Estimated by a model fitted to DFT

Within ML-predicted r²SCAN+rVV10, the Zr5Si3(0001)/V2GaC(0001) interface is found to have a work of separation W_sep of 4.46 J/m^2.